Approximate values: calculated results with some random noise added.

Here the impurity segregation energy (interface minus bulk In0.5Al0.5As) for B in place of Al or In at the interface of In0.5Al0.5As on InP(001) (1.43×10¹⁴ per cm²) is given by approximate r²SCAN as -0.2 eV.
In this work, the conduction band lineup (CF measured from BiTeBr) for the CF/BiTeBr vdW heterojunction at the approximate r2SCAN+rVV10 with HSE06 band edges level is about 1.65 eV.
At the approximate r²SCAN level, the grain boundary segregation energy for the lowest-energy site for the Nb impurity in Co at T = 650 K is about -1.04 eV.
The predicted segregation energy per defect for a (10-11) grain boundary in ruthenium with oxygen occupying interstitial position 2, using approximate r²SCAN, is -1.5 eV.
As for Cl as an interstitial at the interface of Si0.5Ge0.5 on Ge(001) (1.55×10¹⁴ per cm²) (remark: the alloy is an ordered stand-in), the segregation energy from bulk Ge with approximate HSE comes out at about -0.2 eV.
Question: For sulfur occupying the nitrogen site at the boundary between the In0.25Ga0.75N layer and the underlying GaN(0001) (2.85×10¹⁴ per cm²), what is the impurity transfer energy from bulk GaN to bulk In0.25Ga0.75N in approximate r²SCAN? Answer: about -0.41 eV.
What does approximate r²SCAN give for the grain boundary segregation energy for the lowest-energy site of the In impurity in Ta at T = 450 K? about -0.5 eV.
